InAs–In₀.₂₅Al₀.₇₅As₀.₁₂₅Sb₀.₈₇₅ heterointerface, (001) orientation, at the in-plane lattice constant of GaSb by ML-HSE06 + SOC (remark: this method failed a lab check) -> Ec(In₀.₂₅Al₀.₇₅As₀.₁₂₅Sb₀.₈₇₅) - Ec(InAs) 1.42 eV
GaP0.125Sb0.875/AlP0.0625Sb0.9375 on InAs(110) by ML-HSE06 + SOC (remark: this method failed a lab check) -> Ec(AlP₀.₀₆₂₅Sb₀.₉₃₇₅) - Ec(GaP₀.₁₂₅Sb₀.₈₇₅) 0.49 eV
In₀.₃₇₅Ga₀.₆₂₅As₀.₈₁₂₅P₀.₁₈₇₅–In₀.₁₈₇₅Al₀.₀₆₂₅Ga₀.₇₅As heterointerface, (001) orientation, at the in-plane lattice constant of GaAs by ML-HSE06 + SOC (remark: this method failed a lab check) -> Ec(In₀.₁₈₇₅Al₀.₀₆₂₅Ga₀.₇₅As) - Ec(In₀.₃₇₅Ga₀.₆₂₅As₀.₈₁₂₅P₀.₁₈₇₅) 0.09 eV
ZnₓCd₁₋ₓSe (x = 0.5625)–CdS heterointerface, (001) orientation, at the in-plane lattice constant of Al₀.₂₅Ga₀.₇₅As by ML-HSE06 + SOC (remark: this method failed a lab check) -> Ec(CdS) - Ec(Zn₀.₅₆₂₅Cd₀.₄₃₇₅Se) -0.36 eV
InₓGa₁₋ₓAs (x = 0.5)–GaAs₁₋ₓSbₓ (x = 0.625) heterointerface, (001) orientation, at the in-plane lattice constant of InP by ML-HSE06 + SOC (remark: this method failed a lab check) -> Ec(GaAs₀.₃₇₅Sb₀.₆₂₅) - Ec(In₀.₅Ga₀.₅As) 0.51 eV
GaSb/Al0.5Ga0.5As0.75Sb0.25 on GaSb(001) by ML-HSE06 + SOC (remark: this method failed a lab check) -> Ec(Al₀.₅Ga₀.₅As₀.₇₅Sb₀.₂₅) - Ec(GaSb) -0.15 eV
InAs₁₋ₓPₓ (x = 0.6875)–AlAs₁₋ₓSbₓ (x = 0.5) heterointerface, (001) orientation, at the in-plane lattice constant of InP by ML-HSE06 + SOC (remark: this method failed a lab check) -> Ec(AlAs₀.₅Sb₀.₅) - Ec(InAs₀.₃₁₂₅P₀.₆₈₇₅) 0.76 eV
Hg₀.₁₂₅Zn₀.₅Mg₀.₃₇₅S₀.₆₈₇₅Se₀.₃₁₂₅–Zn₀.₈₁₂₅Mg₀.₁₈₇₅S₀.₂₅Te₀.₇₅ heterointerface, (001) orientation, at the in-plane lattice constant of GaAs by ML-HSE06 + SOC (remark: this method failed a lab check) -> Ec(Zn₀.₈₁₂₅Mg₀.₁₈₇₅S₀.₂₅Te₀.₇₅) - Ec(Hg₀.₁₂₅Zn₀.₅Mg₀.₃₇₅S₀.₆₈₇₅Se₀.₃₁₂₅) 0.54 eV
Zn0.3125Cd0.6875Se/In0.5Ga0.5As on Zn0.375Cd0.625Se(001) by ML-HSE06 + SOC (remark: this method failed a lab check) -> Ec(In₀.₅Ga₀.₅As) - Ec(Zn₀.₃₁₂₅Cd₀.₆₈₇₅Se) -0.15 eV
In₀.₇₅Al₀.₀₆₂₅Ga₀.₁₈₇₅As–GaAs₁₋ₓSbₓ (x = 0.8125) heterointerface, (001) orientation, at the in-plane lattice constant of In₀.₈₇₅Al₀.₁₂₅As by ML-HSE06 + SOC (remark: this method failed a lab check) -> Ec(GaAs₀.₁₈₇₅Sb₀.₈₁₂₅) - Ec(In₀.₇₅Al₀.₀₆₂₅Ga₀.₁₈₇₅As) 0.62 eV
InₓGa₁₋ₓP (x = 0.8125)–In₀.₈₁₂₅Ga₀.₁₈₇₅As₀.₃₁₂₅P₀.₆₈₇₅ heterointerface, (001) orientation, at the in-plane lattice constant of InSb by ML-HSE06 + SOC (remark: this method failed a lab check) -> Ec(In₀.₈₁₂₅Ga₀.₁₈₇₅As₀.₃₁₂₅P₀.₆₈₇₅) - Ec(In₀.₈₁₂₅Ga₀.₁₈₇₅P) -0.06 eV
In₀.₁₈₇₅Al₀.₈₁₂₅As₀.₉₃₇₅Sb₀.₀₆₂₅–InₓGa₁₋ₓAs (x = 0.9375) heterointerface, (001) orientation, at the in-plane lattice constant of GaAs by ML-HSE06 + SOC (remark: this method failed a lab check) -> Ec(In₀.₉₃₇₅Ga₀.₀₆₂₅As) - Ec(In₀.₁₈₇₅Al₀.₈₁₂₅As₀.₉₃₇₅Sb₀.₀₆₂₅) -0.78 eV
In0.4375Ga0.5625As0.25P0.75/In0.5Al0.5P on AlAs(001) by ML-HSE06 + SOC (remark: this method failed a lab check) -> Ec(In₀.₅Al₀.₅P) - Ec(In₀.₄₃₇₅Ga₀.₅₆₂₅As₀.₂₅P₀.₇₅) 0.10 eV
ZnₓCd₁₋ₓSe (x = 0.1875)–InAs₁₋ₓPₓ (x = 0.1875) heterointerface, (001) orientation, at the in-plane lattice constant of In₀.₆₈₇₅Ga₀.₃₁₂₅As by ML-HSE06 + SOC (remark: this method failed a lab check) -> Ec(InAs₀.₈₁₂₅P₀.₁₈₇₅) - Ec(Zn₀.₁₈₇₅Cd₀.₈₁₂₅Se) -0.20 eV
In0.6875Al0.3125As/In0.5Al0.5As0.375P0.625 on InAs(001) by ML-HSE06 + SOC (remark: this method failed a lab check) -> Ec(In₀.₅Al₀.₅As₀.₃₇₅P₀.₆₂₅) - Ec(In₀.₆₈₇₅Al₀.₃₁₂₅As) 0.46 eV
InₓGa₁₋ₓAs (x = 0.6875)–HgₓZn₁₋ₓSe (x = 0.375) heterointerface, (001) orientation, at the in-plane lattice constant of InP by ML-HSE06 + SOC (remark: this method failed a lab check) -> Ec(Hg₀.₃₇₅Zn₀.₆₂₅Se) - Ec(In₀.₆₈₇₅Ga₀.₃₁₂₅As) 0.04 eV
HgₓCd₁₋ₓS (x = 0.625)–GaSb heterointerface, (001) orientation, at the in-plane lattice constant of InP₀.₉₃₇₅Sb₀.₀₆₂₅ by ML-HSE06 + SOC (remark: this method failed a lab check) -> Ec(GaSb) - Ec(Hg₀.₆₂₅Cd₀.₃₇₅S) 1.23 eV
MgSe/InP0.6875Sb0.3125 on ZnTe(001) by ML-HSE06 + SOC (remark: this method failed a lab check) -> Ec(InP₀.₆₈₇₅Sb₀.₃₁₂₅) - Ec(MgSe) -0.92 eV
Zn₀.₂₅Mg₀.₇₅S₀.₄₃₇₅Te₀.₅₆₂₅–AlₓGa₁₋ₓSb (x = 0.125) heterointerface, (110) orientation, at the in-plane lattice constant of GaSb by ML-HSE06 + SOC (remark: this method failed a lab check) -> Ec(Al₀.₁₂₅Ga₀.₈₇₅Sb) - Ec(Zn₀.₂₅Mg₀.₇₅S₀.₄₃₇₅Te₀.₅₆₂₅) -0.13 eV
MgS–Si₁₋ₓGeₓ (x = 0.5625) heterointerface, (110) orientation, at the in-plane lattice constant of ZnTe by ML-HSE06 + SOC (remark: this method failed a lab check) -> Ec(Si₀.₄₃₇₅Ge₀.₅₆₂₅) - Ec(MgS) -0.92 eV
Zn0.3125Mg0.6875Te/Cd0.3125Zn0.6875S on CdTe(001) by ML-HSE06 + SOC (remark: this method failed a lab check) -> Ec(Cd₀.₃₁₂₅Zn₀.₆₈₇₅S) - Ec(Zn₀.₃₁₂₅Mg₀.₆₈₇₅Te) -1.29 eV
In₀.₆₈₇₅Ga₀.₃₁₂₅As₀.₁₈₇₅Sb₀.₈₁₂₅–AlSb heterointerface, (110) orientation, at the in-plane lattice constant of GaAs₀.₁₂₅Sb₀.₈₇₅ by ML-HSE06 + SOC (remark: this method failed a lab check) -> Ec(AlSb) - Ec(In₀.₆₈₇₅Ga₀.₃₁₂₅As₀.₁₈₇₅Sb₀.₈₁₂₅) 0.59 eV
InₓGa₁₋ₓP (x = 0.3125)–Al₀.₈₁₂₅Ga₀.₁₈₇₅As₀.₁₈₇₅P₀.₈₁₂₅ heterointerface, (110) orientation, at the in-plane lattice constant of GaAs by ML-HSE06 + SOC (remark: this method failed a lab check) -> Ec(Al₀.₈₁₂₅Ga₀.₁₈₇₅As₀.₁₈₇₅P₀.₈₁₂₅) - Ec(In₀.₃₁₂₅Ga₀.₆₈₇₅P) -0.23 eV
InAs–InₓAl₁₋ₓAs (x = 0.4375) heterointerface, (001) orientation, at the in-plane lattice constant of In₀.₃₁₂₅Ga₀.₆₈₇₅Sb by ML-HSE06 + SOC (remark: this method failed a lab check) -> Ec(In₀.₄₃₇₅Al₀.₅₆₂₅As) - Ec(InAs) 0.66 eV